ML estimates for real and hypothetical materials (not first-principles results):

Within ML-HSE, an ordered Cd0.2Mg0.8Se(1110) slab (#119) (from the bulk band edges) is found to have an ionization potential of 6.61 eV.
The (010) surface of V3HgO8 (Fmm2) (from the bulk band edges) was studied in ML-HSE, where its ionization potential equals 7.99 eV.
an Y3InTe6(110) slab (#36) (from the bulk band edges) was studied in ML-HSE, where its ionization potential equals 5.46 eV.
The (110) surface of CaAs2 (P21/c) (from the bulk band edges) was studied in ML-HSE, where its ionization potential equals 3.77 eV.
a CaMnTe2(001) slab (#115) (from the bulk band edges) was studied in ML-HSE, where its ionization potential equals 6.96 eV.
Within ML-HSE, a calcium borohydride(001) slab (#122) (from the bulk band edges) is found to have an ionization potential of 8.60 eV.
Within ML-r²SCAN, a Na7O2I3(301) slab (#139) (from the bulk band edges) is found to have an ionization potential of 4.22 eV.
The (001) facet of Nd2SiO4(CN2) (#2) (from the bulk band edges) was studied in ML-r²SCAN (remark: 4f levels left out), where its ionization potential equals 5.67 eV.